Estimated by a model fitted to DFT

At the surrogate r²SCAN+rVV10 level, PdGa(100)/Mo3B2(100) shows a work of separation (WoS) of 3.24 J/m^2.

At the surrogate r²SCAN+rVV10 level, PrMg(111)/Al(111) shows a work of separation (WoS) of 2.21 J/m^2.

According to surrogate r²SCAN+rVV10, LaRh(111)/HoMg(100) has a work of separation (WoS) of 1.98 J/m^2.

At the surrogate r²SCAN+rVV10 level, V3S(110)/La2SiO5(010) (remark: this method failed a lab check: work of separation) shows a work of separation (WoS) of 1.46 J/m^2.

At the surrogate r²SCAN+rVV10 level, NbGa3(001)/NbO(100) shows a work of separation (WoS) of 3.5 J/m^2.

According to surrogate r²SCAN+rVV10, Ge(100)/RuSi(110) has a work of separation (WoS) of 2.2 J/m^2.

According to surrogate r²SCAN+rVV10, Ce(001) on YB2(10−11) (aluminium diboride structure) (remark: this method has passed no lab check, and failed one on pairs that react) has an interfacial cleavage energy of 2.53 J/m^2.

According to surrogate r²SCAN+rVV10, I4/mmm Y2BiO2(103) on Fm-3m InTe(111) has a work of separation (WoS) of 0.77 J/m^2.